NiSb2F12 (nickel(II) hexafluoroantimonate) in #5 was studied in ML-r2SCAN and r2SCAN+rVV10, where its static dielectric constant κ equals 4.50.
Rb5CoSe4 in Cmc21 was studied in ML-r2SCAN+rVV10, where its shear modulus equals 7.1 GPa.